Estimated by a model fitted to DFT

| formula | method | remark | result |
|---|---|---|---|
| V3B4(110) on hexagonal C(0001) | surrogate r2SCAN+rVV10 | - | work per unit area to separate the interface into two free surfaces 0.4 J/m² |
| AlF3(01−12)/CuZn(110) interface | surrogate r2SCAN+rVV10 | this method failed a lab check: a work of adhesion's change between two substrates | reversible work per unit area to separate the interface into two free surfaces 0.28 J/m² |
| ScB12(110) on Te(10-10) | surrogate r2SCAN+rVV10 | this method failed a lab check: work of separation | work per unit area to separate the interface into two free surfaces 1.77 J/m² |
| Ag(110) on ZnTe(110) | surrogate r2SCAN+rVV10 | this method failed a lab check: work of separation | work per unit area to separate the interface into two free surfaces 0.82 J/m² |
| I41/a CaZnF4(001) on Fd-3m C(100) | surrogate r2SCAN+rVV10 | - | work per unit area to separate the interface into two free surfaces 0.47 J/m² |
| cubic ZnS(110) on Bi2GeTe4(0001) | surrogate r2SCAN+rVV10 | - | work per unit area to separate the interface into two free surfaces 0.26 J/m² |
| TiN(001)/Ba(110) interface | surrogate r2SCAN+rVV10 | this method has passed no lab check, and failed one on pairs that react | reversible work per unit area to separate the interface into two free surfaces 0.93 J/m² |
| Cu3Sn(100) on Sb2Te(0001) | surrogate r2SCAN+rVV10 | - | work per unit area to separate the interface into two free surfaces 0.93 J/m² |
| Cu2CdSnTe4(101) on RbDyO2(10-14) | surrogate r2SCAN+rVV10 | - | work per unit area to separate the interface into two free surfaces 0.57 J/m² |
| Zr(10-10) on Ho2O2Se(0001) | surrogate r2SCAN+rVV10 | this method failed a lab check: work of separation | work per unit area to separate the interface into two free surfaces 2.31 J/m² |
| CoAl(110) on ZrGe(001) | surrogate r2SCAN+rVV10 | - | work per unit area to separate the interface into two free surfaces 2.65 J/m² |
| YScO3(001) on KMgH3(110) | surrogate r2SCAN+rVV10 | - | work per unit area to separate the interface into two free surfaces 1.99 J/m² |